Estimates, from a fitted model

For each compound: ML-estimated enthalpy of formation [eV/atom]; ML-estimated Debye temperature [kelvin]; ML-estimated thermal conductivity [W/(m K)]; ML-estimated melting point [K]; ML-estimated incompressibility [GPa]
K2ZnFeF7 | -2.8 390 2.7 1100 60
Eu2NCl3 | -2.2 230 2.0 1200 52
MnO8 | -0.46 250 2.8 300 14.4
NiNb2F12 | -3.0 300 1.6 690 21.3
Bi8Te5O7 | -0.8 190 1.1 1100 67
SbSeF | -1.1 180 1.6 710 27.2
Na2H2SO5 | -1.7 390 1.6 730 31.8
CsC3 | 0.11 170 4.9 1000 22.1
Y2.95Zr0.05Ni5O12 (Ia-3d) | -2.2 510 4.4 1800 169
FeGeSe4Ag2 | -0.29 190 0.55 960 52
Ba5Pb3F22 | -3.1 240 1.3 1000 44.5
MnFe (Pm-3m) | -0.02 450 31 1700 142
Na6MgO4 | -1.8 500 4.3 1300 59
Gd2SF4 | -3.9 340 2.2 1700 96
GaClO | -1.9 280 6.4 1000 31.6
BCa2 | -0.24 310 29 1300 33.4
Rb2SCl6 | -1.2 180 0.8 760 16.0
Gd5Bi3 | -0.9 180 1.9 1900 57
Eu7GaRe6O24 | -2.6 400 3.7 1900 173
AlFO | -3.7 830 25 1800 156
YCo | -0.17 290 14 1400 78
Mn6ZnO8 | -2.0 480 4.8 1700 156
CuRuF6 (R-3) | -1.9 280 2.7 710 25.2
Rb0.9Cs0.1Cl | -2.2 160 1.5 930 16.6
In7Rh3 | -0.41 270 22 1200 106
Ag2Pt | -0.03 260 210 1500 158
TbSe2 (Pa-3) | -1.8 250 4.4 1900 80
Co0.2Cr2.8O4 | -2.3 650 9 2200 214
Cu3S | -0.15 280 4.9 1100 90
CePt4 (P4/mbm) | -0.76 240 17 2000 184
Cs9K4Mo6PO27 | -2.3 210 1.1 1100 27.6
Eu2Mn2O7 | -2.7 500 4.0 1900 205